ML estimates (not first-principles results).

With ML-r2SCAN, we obtain for Sc₂GeAg (P4/mmm, #123) an estimated bandgap of 0.0 eV.
Calculations on CaFeCuAs₂ (I4̄m2, #119) with ML-r2SCAN yield an estimated bandgap of 0.0 eV.
Calculations on Mn₃Pd₂ (Immm, #71) with ML-r2SCAN yield an estimated bandgap of 0.0 eV.
With ML-r2SCAN, we obtain for Li₂ThTe₃ (Fddd, #70) an estimated bandgap of 1.6 eV.
With ML-r2SCAN, we obtain for K₂Mo₃As₄O₂₀ (Amm2, #38) an estimated bandgap of 2.9 eV.
With ML-r2SCAN+rVV10, we obtain for C₁₀H₁₀Br₄ (P2₁/c, #14) an estimated bandgap of 3.8 eV.
With ML-r2SCAN, we obtain for DySiNi₉Ir (Fm3̄m, #225) (remark: 4f levels left out) an estimated bandgap of 0.0 eV.
With ML-r2SCAN+U+rVV10, we obtain for CoPd2ZrO6 (P4/mmm) an estimated bandgap of 0.0 eV.
With ML-r2SCAN, we obtain for Ca6Ge5N2 (Pmmn) an estimated bandgap of 0.0 eV.
Calculations on NiRh2As (P4/mmm) with ML-r2SCAN yield an estimated bandgap of 0.0 eV.
With ML-r2SCAN+rVV10, we obtain for LiMg₂AlTeSe₃ (R3̄m, #166) an estimated bandgap of 1.6 eV.
With ML-r2SCAN, we obtain for Nb3Mo3IrN5 (Cm) an estimated bandgap of 0.0 eV.
Calculations on Co₃TaO₆ (R3, #146) with ML-r2SCAN+U+rVV10 yield an estimated bandgap of 2.2 eV.
Calculations on Y2NiAg (Pmma) with ML-r2SCAN yield an estimated bandgap of 0.0 eV.
Calculations on BaZnSn₂ (I4/mmm, #139) with ML-r2SCAN+rVV10 yield an estimated bandgap of 0.0 eV.
Calculations on C₁₂H₂₄S₄ (P2₁, #4) with ML-r2SCAN yield an estimated bandgap of 4.3 eV.
With ML-r2SCAN, we obtain for Au₂Ge₂Ag (I4/mmm, #139) an estimated bandgap of 0.0 eV.
Calculations on Ag₂ZrSc₂S₆ (P3̄1m, #162) with ML-r2SCAN yield an estimated bandgap of 1.2 eV.
With ML-r2SCAN+rVV10, we obtain for CuHgBeS3 (C2/m) an estimated bandgap of 0.0 eV.
Calculations on Lu₃Mg₃Cr₂BiS₁₂ (Cc, #9) with ML-r2SCAN yield an estimated bandgap of 1.5 eV.
With ML-r2SCAN, we obtain for Ac2InSbC (P-1) an estimated bandgap of 0.0 eV.
Calculations on Cs₂NaYb₃F₁₂ (P1̄, #2) with ML-r2SCAN yield an estimated bandgap of 1.0 eV.
Calculations on La₅In₂Si (Pbam, #55) with ML-r2SCAN yield an estimated bandgap of 0.0 eV.
Calculations on HfTe3O8 (Ia-3) with ML-r2SCANh yield an estimated bandgap of 4.9 eV.